Rough figures, taken from calculations and perturbed at random

Be on Ga's site next to Zn on Ga's site in beta-Ga2O3 [C2/m] was studied in approximate HSE06 hybrid DFT, where its (0/−) acceptor level below the conduction band equals 2.75 eV. Within approximate HSE06 hybrid DFT, the Sc_{Hf}–C_{O} pair in ordered Hf₀.₅Zr₀.₅O₂ [Pc, #7] (ordered arrangement of the alloy atoms) is found to have an Eb (C_{O}²⁻ + Sc_{Hf}⁻ -> (C_{O}–Sc_{Hf})³⁻, positive means attraction) of -0.38 eV. P on Si's site next to a vacancy of C in 3C-SiC [F-43m] was studied in approximate HSE06 hybrid DFT, where its Eb (EF at the VBM, positive means attraction) equals -1.19 eV. Within approximate HSE06 hybrid DFT, F on O's site next to a vacancy of Ge in alpha-quartz GeO2 [P3121] (remark: F_O–v_Ge can rearrange into a lower defect) is found to have a (0/−) acceptor level above the valence band of 3.44 eV. The Ta_{Zr}–Ca_{Zr} pair in monoclinic ZrO₂ [P2₁/c, #14] was studied in approximate HSE06 hybrid DFT, where its Eb (Ca_{Zr}²⁻ + Ta_{Zr}⁰ -> (Ca_{Zr}–Ta_{Zr})²⁻, positive means attraction) equals 0.09 eV. In on Si's site next to S on Si's site in diamond cubic Si [Fd-3m] was studied in approximate HSE06 hybrid DFT, where its Eb (In_{Si}⁻ + S_{Si}²⁺ -> (In_{Si}–S_{Si})⁺, positive means attraction) equals 2.09 eV. The Si_{Ga}–C_{N} pair in wurtzite GaN [P6₃mc, #186] was studied in approximate HSE06 hybrid DFT, where its (+/0) donor level above the valence band equals 0.11 eV. Within approximate HSE06 hybrid DFT, the Hᵢ–Sr_{Hf} pair in baddeleyite-type HfO₂ is found to have an Eb (Sr_{Hf}²⁻ + Hᵢ⁺ -> (Sr_{Hf}–Hᵢ)⁻, positive means attraction) of 1.12 eV. Mg on Al's site next to a vacancy of N in wurtzite AlN [P63mc] was studied in approximate HSE06 hybrid DFT, where its (−/2−) double acceptor level above the valence band equals 5.05 eV. Within approximate r2SCAN meta-GGA, Si migration by the interstitial mechanism in Al2O3 [R-3c] (corundum, charge 0) is found to have a barrier to migration along the (0 0 1) plane of 2.39 eV. The V_{Mg}–N_{O} pair in rock-salt MgO was studied in approximate HSE06 hybrid DFT (remark: N_O–v_Mg(+5) may not be converged; N_O–v_Mg can rearrange into a lower defect; N_O(+4) may not be converged), where its Eb (N_{O}⁴⁺ + V_{Mg}⁺ -> (N_{O}–V_{Mg})⁵⁺, positive means attraction) equals 5.32 eV. Within approximate HSE06 hybrid DFT, the Hᵢ–Cl_{Se} pair in sphalerite ZnSe (remark: Cl_Se–H_i(+2) is lower with its parts further apart) is found to have an Eb (EF at the VBM, positive means attraction) of -0.42 eV. Migration of the argon interstitial in TiO₂ [I4₁/amd, #141] (anatase, charge state 0) was studied in approximate HSE06 hybrid DFT, where its migration barrier in all three dimensions equals 0.31 eV. Migration of the nitrogen interstitial in AlAs [F4̄3m, #216] (zinc-blende, charge state 0, unpaired electrons: 1) was studied in approximate HSE06 hybrid DFT, where its migration barrier in all three dimensions equals 1.82 eV. F on O's site next to Mg on Al's site in rhombohedral LaAlO3 [R-3c] was studied in approximate HSE06 hybrid DFT, where its Eb (neutral pair from neutral constituents, positive means attraction) equals 5.46 eV. Within approximate HSE06 hybrid DFT, migration of the molybdenum interstitial in BAs [F4̄3m, #216] (zinc-blende, charge state +1, unpaired electrons: 1) (remark: If the spin changes on the way, to 3 unpaired electrons, the barrier in r2SCAN could be as low as 3.10 eV; If the spin changes on the way, to 3 unpaired electrons, the barrier in HSE06 could be as low as 3.05 eV) is found to have a migration barrier in all three dimensions of 3.82 eV. Interstitial C in C [Fd-3m] was studied in approximate HSE06 hybrid DFT, where its (−/2−) double acceptor level above the valence band equals 5.44 eV. Within approximate HSE06 hybrid DFT, N on O's site next to N on O's site in Si2N2O [Cmc21] is found to have an Eb (N_{O}⁻ + N_{O}⁻ -> (N_{O}–N_{O})²⁻, positive means attraction) of -0.77 eV. The Ga_{Si}–C_{O} pair in alpha-quartz SiO₂ [P3₂21, #154] was studied in approximate HSE06 hybrid DFT (remark: C_O–Ga_Si(-3) may not be converged; C_O–Ga_Si can rearrange into a lower defect), where its Eb (EF at the CBM, positive means attraction) equals -1.58 eV. Migration of the titanium interstitial in Y₂O₃ [Ia3̄, #206] (bixbyite, charge state +4) was studied in approximate r2SCAN meta-GGA (remark: r2SCAN's barrier changed by -0.51 eV from the smaller supercell to the larger, so it may not be converged in the cell's size), where its migration barrier in all three dimensions equals 1.96 eV. Within approximate HSE06 hybrid DFT, the V_{W}–V_{W} pair in tungstenite (WS₂) [P6₃/mmc, #194] (remark: v_W–v_W(-2) may not be converged) is found to have an Eb (V_{W}⁻ + V_{W}⁻ -> (V_{W}–V_{W})²⁻, positive means attraction) of 1.67 eV. Within approximate HSE06 hybrid DFT, a vacancy of Se next to a vacancy of Se in 2H-WSe2 [P63/mmc] (remark: at or just beyond a band edge in HSE06) is found to have a (−/2−) double acceptor level above the valence band of 1.76 eV. Within approximate HSE06 hybrid DFT, the V_{Ge}–C_{Si} pair in zinc-blende Si₀.₅Ge₀.₅ [F4̄3m, #216] (ordered arrangement of the alloy atoms) (remark: C_Si–v_Ge(+1) can rearrange into a lower defect; C_Si–v_Ge(0) can rearrange into a lower defect; at or just beyond a band edge in HSE06) is found to have a (+/0) donor level above the valence band of 0.31 eV. Zn migration by the interstitial mechanism in GaAs [F-43m] (zinc-blende, charge +2) was studied in approximate HSE06 hybrid DFT, where its migration barrier in all three dimensions equals 0.66 eV. The N_{B}–N_{B} pair in h-BN was studied in approximate HSE06 hybrid DFT, where its (2+/+) double donor level below the conduction band equals 4.32 eV. Migration of the phosphorus interstitial in Ge [Fd3̄m, #227] (diamond-cubic, charge state +1) was studied in approximate HSE06 hybrid DFT, where its migration barrier in all three dimensions equals 0.19 eV.